According to ML-r2SCAN+U, CaYBO5 (C2/c) has an estimated logarithmic volume derivative of the minimum direct bandgap of -1.60 eV. At the ML-DFT (r2SCAN) level, orthorhombic NaBiGeO4 (Pnma, orthorhombic) shows an estimated logarithmic volume derivative of the minimum direct bandgap of -0.28 eV. According to ML-DFT (r2SCAN), hexagonal lithium hexafluorogermanate (P63mc, hexagonal) has an estimated logarithmic volume derivative of the minimum direct bandgap of -3.08 eV. At the ML-r2SCAN+rVV10 level, rhombohedral ZnCdSeTe (R3m, rhombohedral) shows an estimated logarithmic volume derivative of the minimum direct bandgap of -2.70 eV. At the ML-DFT (r2SCAN) level, CsScP3O7F5 (P21) shows an estimated logarithmic volume derivative of the minimum direct bandgap of -1.99 eV. At the ML-r2SCAN+rVV10 level, orthorhombic GeMgTe2 (Pmc21, orthorhombic) shows an estimated logarithmic volume derivative of the minimum direct bandgap of 0.64 eV. According to ML-DFT (r2SCAN), orthorhombic YCuHfS4 (Imma, orthorhombic) has an estimated logarithmic volume derivative of the minimum direct bandgap of 2.78 eV. According to ML-DFT (r2SCAN), ZnPtTeO6 (P42nm) has an estimated logarithmic volume derivative of the minimum direct bandgap of -6.47 eV. According to ML-DFT (r2SCAN), monoclinic BaCaPdO3 (C2/m, monoclinic) has an estimated logarithmic volume derivative of the minimum direct bandgap of -0.78 eV. At the ML-r2SCAN+rVV10 level, monoclinic K3BSe3 (P21/m, monoclinic) shows an estimated logarithmic volume derivative of the minimum direct bandgap of 0.55 eV. According to ML-DFT (r2SCAN), orthorhombic FP4 (Pbca, orthorhombic) has an estimated logarithmic volume derivative of the minimum direct bandgap of 1.62 eV. At the ML-DFT (r2SCAN) level, triclinic CsSbO(OH)4 (P-1, triclinic) shows an estimated logarithmic volume derivative of the minimum direct bandgap of -2.42 eV.